Task: estimate the ML-r²SCAN+U result for Cu2Be7O9 (P-4b2) (at 300 K).
Answer: lattice contribution to thermal conductivity in the isotopically pure limit 38 W/(m K)

Q: What does ML-r2SCAN give for Mg2Ge2AsP3 (C2) (temperature: 300)?
A: The directionally averaged lattice thermal conductivity κ_l at room temperature for a monoisotopic composition (Peierls–Boltzmann equation, r2SCAN) is 18.2 W/(m K).